Output of a DFT surrogate for known or invented materials (not simulated directly).

formula & method & remark & result \\
\hline
InAlAs (50% In)/Al$_{0.625}$Ga$_{0.375}$As$_{0.25}$Sb$_{0.75}$ heterostructure grown on AlSb(110) & ML-HSE06 + spin-orbit coupling & this method failed a lab check & VBO (In$_{0.5}$Al$_{0.5}$As relative to Al$_{0.625}$Ga$_{0.375}$As$_{0.25}$Sb$_{0.75}$) -0.38 eV \\
In0.0625Al0.6875Ga0.25N/GaN on Al0.1875Ga0.8125N(10−10) & ML-HSE06 + spin-orbit coupling & this method failed a lab check & VBO (In$_{0.0625}$Al$_{0.6875}$Ga$_{0.25}$N relative to GaN) -0.42 eV \\